Learned estimates of DFT results for possibly hypothetical materials (not calculations).

ML-r2SCAN run on interface between crystalline Ta3MoN4 and a-Al2O3 (remark: a learned potential made the glass) finished: unrelaxed work of separation = 1.06 J/m²
ML-r2SCAN run on Cd3Mo on amorphous SiO2 (remark: a learned potential made the glass) finished: unrelaxed work of separation = 0.13 J/m²
ML-r2SCAN run on interface between MnTi and a-SiO2 (remark: a learned potential made the glass) finished: unrelaxed work of separation = 2.62 J/m²
ML-r2SCAN run on interface between Mo3In and a-ZrO2 (remark: a learned potential made the glass) finished: unrelaxed work of separation = 1.13 J/m²